Surrogate-model predictions for materials that may not exist (not simulated directly)

Q: What does ML-r²SCAN give for the Rh(Ni) alloy at 700 K?
A: The free energy of solute segregation to grain boundaries is -0.21 eV.

Task: estimate the ML-r²SCAN result for Ra4InTaO8 [Cmmm].
Answer: directionally averaged lattice thermal conductivity κl at 300 K for a monoisotopic composition (Peierls–Boltzmann equation, r2SCAN) 3.19 W/m·K

Q: What does ML-r²SCAN give for a film of Hf3Nb on amorphous Al2O3 (remark: a learned potential made the glass; this method failed a lab check)?
A: The Φm,eff is 3.68 eV.

Task: estimate the ML-r2SCAN with HSE06 band edges result for the Hf2Ga3/GaN (000-1) metal-semiconductor junction (remark: this method failed a lab check).
Answer: electron barrier height 1.07 eV

Q: What does ML-r²SCAN give for Al1 Ca1 N1 O1 [Pca21]?
A: The static relative permittivity is 11.5.

Task: estimate the ML-r²SCAN result for amorphous Mg65Al35 oxide (remark: a learned potential made the glass).
Answer: dielectric constant κ (static) 9.4

Q: What does ML-r2SCAN+rVV10 give for S64 Sn1 W31 [P-6m2]?
A: The estimated energy gap is 0.00 eV.

Task: estimate the ML model of a dielectric-dependent hybrid + SOC result for the interface of La0.5Y0.5Al0.25Sc0.75O3 with K0.5Ag0.5Ta0.75Sb0.25O3, coherently strained to (001)-oriented KTaO3 (remark: this method failed a lab check).
Answer: conduction band offset (second layer relative to the first layer) -2.51 eV

Task: estimate the ML-r²SCAN result for As5 Na7 Te6 Zn3 [R-3].
Answer: high-frequency dielectric constant 7.57

Task: estimate the ML-r²SCAN result for Hf1 Rh1 Ru2 Sc2 [P-3m1].
Answer: bulk resistivity at room temperature 4.14 μΩ cm

Task: estimate the ML-r²SCAN result for Mo1 Ta2 Ti1 [R32].
Answer: ħω_p 4.82 eV

Q: What does ML-r²SCAN give for Sn0.71Ca0.19Zn0.1O1.71 glass (remark: a learned potential made the glass)?
A: The dielectric constant κ (static) is 14.2.